Throughout this document, values are a machine-learned model's estimates of what the named functional would produce, not calculations or measurements. Some random noise has been added.

ML-estimated r2SCAN predicts the relaxed separation work (lower of the values for leaving the impurity on the film or on the substrate) for ZrN(110) (rock salt structure) coated with Sr(001), with oxygen at a coverage of 1.57 ML at the boundary (remark: not checked against measurements) to be 2.2 J/m².
The pairing energy (energy released on pairing) for neutral defects for an indium–zinc defect pair (In_Be–Zn_Be) in wurtzite BeO, according to ML-estimated HSE06, is 1.54 eV.
Within ML-estimated HSE06, the binding energy Eb (neutral pair from neutral constituents, isolated defects minus complex) for substitutional phosphorus paired with an interstitial gold atom in Ge comes to 0.8 eV.
In this work, the association energy for neutral defects (energy cost of separating the pair) for a nearest-neighbor Ag$_\text{i}$–Si$_\text{Ge}$ pair in germanium at the ML-estimated HSE06 level is about 0.3 eV.
The table lists the ML-estimated HSE06 association energy (positive means attraction) for neutral defects for the complex formed by a B vacancy defect and a vanadium interstitial defect in hexagonal BN as 8.7 eV.
For an interface between Bi and Ge(001) containing aluminum on a host lattice site (remark: an idealized interface), the dopant segregation energy (best interface site relative to the semiconductor interior, negative if the interface is preferred) expected from ML-estimated r2SCAN is -0.4 eV.
Checked the ML-estimated HSE06 binding energy (> 0 is attractive) for neutral defects for the vacancy-N pair (V_In–N_i) in ZnGaInO4 (No. 10, ordered alloy) and got 4.12 eV.
We report the ML-estimated r2SCAN interfacial segregation energy for an interstitial aluminum atom at the plane of contact between TaAl3 (relaxed from COD 4312726) and Ge(110) (remark: an idealized interface) as -2.01 eV.
For the defect in diamond-cubic germanium (Fd$\bar{3}$m) made by adding boron at an interstitial site to the vacancy-dopant cluster B4V, ML-estimated HSE06 gives the interstitial trapping energy (energy before capture minus energy after, neutral charge states throughout) as 3.8 eV.
Within ML-estimated HSE06, the pair binding energy (isolated defects minus complex) for neutral defects for a pair made of an O interstitial defect and substitutional Ca in Ge (germanium) comes to 1.69 eV.
With ML-estimated HSE06, the incremental interstitial binding energy for one platinum atom in an interstitial position bound to the NV complex in diamond cubic Si (Fd-3m) (remark: all defects neutral) is about 4.3 eV.
We consider the V_Ga-Cu_Ga associate in CuAu-type In0.5Ga0.5As (atomically ordered alloy), for which the ML-estimated HSE06 binding energy of the complex (neutral defects, positive = bound) is 0.44 eV.
For a system consisting of Mn on W's site next to N on Se's site in 2H-WSe2 (P63/mmc), the ML-estimated HSE06 pairing energy (neutral pair from neutral constituents, positive if bound) is 0.3 eV.
The entry for the W(110)/C-terminated W2C(110) (ζ-Fe2N structure) stack with 6.3 atoms of boron per square nanometre between the layers (remark: not checked against measurements) records the ML-estimated r2SCAN impurity-modified work of separation as about 3.33 J/m².
Our ML-estimated HSE06 estimate of the binding energy (neutral defects, energy cost of separating the pair) for the La-S pair (La_Ge–S_i) in α-quartz germania (#152) is 3.1 eV.
The ML-estimated r2SCAN result for the interfacial segregation energy (energy at the preferred interface site, taking the semiconductor interior as zero) of substitutional indium on the Si site at the Rh2Ge/Si(001) interface (remark: an idealized interface) is about -1.46 eV.
System: interstitial scandium next to a carbon-on-arsenic substitution ($\mathrm{Sc_{i}}$–$\mathrm{C_{As}}$) in cubic BAs; functional: ML-estimated HSE06; E$_{b}$ for neutral pair from neutral constituents (> 0 is attractive): about 2.0 eV.
